Estimated by a model fitted to DFT

| compound | system | functional | result |
|---|---|---|---|
| monoclinic HfO2 | As at a Hf site next to an Y atom occupying a Hf site | estimated HSE06 | binding energy for E_F pinned at mid-gap 0.5 eV |
| 4H-SiC | +1 state of interstitial Ti atoms | estimated r2SCAN | kinetic barrier to long-range diffusion 2.9 eV |
| α-quartz SiO2 | nearest-neighbor pair of substitutional zirconium on the silicon sublattice and a strontium atom occupying a silicon site | ML-HSE06 | neutral binding energy 1.13 eV |